Machine-learning estimates, not calculations

1. InGaZnO4 (IGZO) [P2/m, no. 10], Zr(In)–Li(i) complex, ordered alloy phase: surrogate HSE06 binding energy (positive if they attract) (between neutral defects) -0.25 eV
2. zinc blende gallium(III) arsenide [F-43m, no. 216], C(As)–Cl(i) complex: ML-predicted HSE06 binding energy (positive if they attract) (C_As(-1) + Cl_i(0) → C_As–Cl_i(-1)) 0.45 eV
3. 4H-silicon carbide [P63mc, no. 186], As(C)–K(i) complex: surrogate HSE06 binding energy (positive if they attract) (As_C(+1) + K_i(+1) + 2 e⁻ → As_C–K_i(0)) -0.03 eV
4. GaP (gallium(III) phosphide) [F-43m, no. 216], interstitial Y (Y(i)) diffusion, zinc-blende, 1+ charge state: ML-r2SCAN migration barrier 1.44 eV
5. α-aluminium oxide, Si(Al)–Sn(Al) complex: ML-HSE06 (remark: shallow levels aren't counted) transition level above valence band (+2/0) 5.28 eV
6. Ga2O3 (gallia) [C2/m, no. 12], interstitial Te (Te(i)) diffusion, β-phase, 4+ charge state: ML-HSE06 migration barrier 1.42 eV
7. polar orthorhombic hafnium dioxide [Pca21, no. 29], Li(Hf)–Sr(Hf) complex: estimated HSE06 (remark: shallow levels aren't counted) transition level above valence band (-1/-2) 1.66 eV
8. 2H-molybdenum(IV) sulfide [P63/mmc, no. 194], Ca(Mo)–Ni(i) complex: ML-HSE06 (remark: shallow levels aren't counted) transition level above valence band (0/-1) 0.39 eV
9. monoclinic ZrO2 [P21/c], Ta on Zr's site next to Ta on Zr's site: estimated HSE06 binding energy (positive if they attract) (Ta_Zr(+1) + Ta_Zr(+1) → Ta_Zr–Ta_Zr(+2)) -0.11 eV
10. quartz (silicon dioxide) [P3221, no. 154], V(O)–C(i) complex: ML-HSE06 (remark: shallow levels aren't counted) transition level above valence band (-1/-2) 6.8 eV
11. wurtzite GaN [P63mc], Cl on N's site next to W on Ga's site: ML-predicted HSE06 (remark: shallow levels aren't counted) transition level above valence band (+5/+4) 0.48 eV
12. bixbyite indium sesquioxide [Ia-3, no. 206], Ba(In)–Mg(In) complex: ML-estimated HSE06 (remark: shallow levels aren't counted) transition level above valence band (0/-1) 1.27 eV
13. W (tungsten) [Im-3m, no. 229], W-vacancy-assisted migration of W-site Mn, bcc: surrogate r2SCAN migration barrier 1.96 eV
14. 2H-tungsten diselenide [P63/mmc, no. 194], Cl(Se)–Ti(W) complex: ML-HSE06 binding energy (positive if they attract) (Cl_Se(+1) + Ti_W(-1) → Cl_Se–Ti_W(0)) 1 eV
15. BN [F-43m], As on N's site next to In on B's site: ML-estimated HSE06 (remark: shallow levels aren't counted) transition level below conduction band (+2/+1) 4.92 eV
16. α-germanium, Fe(i)–Mn(i) complex: ML-HSE06 binding energy (positive if they attract) (Fe_i(+1) + Mn_i(+1) → Fe_i–Mn_i(+2)) 0.31 eV
17. AlN (aluminum nitride) [P63mc, no. 186], N-vacancy-assisted migration of N-site I, wurtzite, 1+ charge state: ML-estimated HSE06 migration barrier 5.08 eV
18. beta-silicon nitride [P63/m, no. 176], Ge(Si)–Ta(Si) complex: ML-estimated HSE06 (remark: shallow levels aren't counted) transition level above valence band (+1/0) 3.75 eV
19. zinc-blende GaSb [F-43m], Si on Sb's site next to interstitial N: surrogate HSE06 binding energy (positive if they attract) (Si_Sb(-1) + N_i(-1) → Si_Sb–N_i(-2)) 0.13 eV
20. SrTiO3 (strontium titanium oxide) [I4/mcm, no. 140], O-vacancy-assisted migration of O-site As, tetragonal, 1+ charge state: estimated r2SCAN migration barrier 1.34 eV
21. TiO2 (titania) [I41/amd, no. 141], interstitial W (W(i)) diffusion, anatase, 3+ charge state: estimated HSE06 migration barrier 1.86 eV
22. Cu2O [Pn-3m], vacancy of O next to interstitial Li: ML-estimated HSE06 binding energy (positive if they attract) (v_O(0) + Li_i(+1) → v_O–Li_i(+1)) 0.24 eV
23. cubic scandium(III) oxide [Ia-3, no. 206], Ge(Sc)–Fe(i) complex: surrogate HSE06 binding energy (positive if they attract) (Ge_Sc(+1) + Fe_i(+3) → Ge_Sc–Fe_i(+4)) -0.32 eV
24. α-stannous oxide [P4/nmm, no. 129], Mg(Sn)–V(Sn) complex: surrogate HSE06 (remark: shallow levels aren't counted) transition level above valence band (0/-2) 0.04 eV